A fitted model's guesses (not calculations):

Calculations on C18H12VF6 in P-1, triclinic with ML-r²SCAN+rVV10 yield an estimated bandgap volume deformation potential αV of 0.08 eV.
With ML-DFT (r2SCAN), we obtain for ScAsS4 in I41/amd, tetragonal an estimated bandgap volume deformation potential αV of 0.46 eV.
Calculations on NaH3S2O6 in P21/c, monoclinic with ML-DFT (r2SCAN) yield an estimated bandgap volume deformation potential αV of -0.20 eV.
Calculations on MnBa2F6 in I4/mmm, tetragonal with ML-r²SCAN+U yield an estimated bandgap volume deformation potential αV of -0.50 eV.
With ML-DFT (r2SCAN), we obtain for BaSr2Y2Cu2PtO10 in Cm an estimated bandgap volume deformation potential αV of -0.36 eV.
Calculations on AgZn2AlS4 in I-4 with ML-DFT (r2SCAN) yield an estimated bandgap volume deformation potential αV of -4.26 eV.
Calculations on Sc2MgS4 in Imma, orthorhombic with ML-r²SCAN+rVV10 yield an estimated bandgap volume deformation potential αV of 2.11 eV.
With ML-DFT (r2SCAN), we obtain for In2ZnCu2S5 in C2221, orthorhombic an estimated bandgap volume deformation potential αV of -3.20 eV.
With ML-r²SCAN+U, we obtain for ScVTaO6 in C2/c an estimated bandgap volume deformation potential αV of 1.63 eV.
Calculations on W2Ti4CaSr4O19 in C2/c, monoclinic with ML-DFT (r2SCAN) yield an estimated bandgap volume deformation potential αV of -2.20 eV.
Calculations on Sn2Al3F17 in C2/c, monoclinic with ML-DFT (r2SCAN) yield an estimated bandgap volume deformation potential αV of -3.25 eV.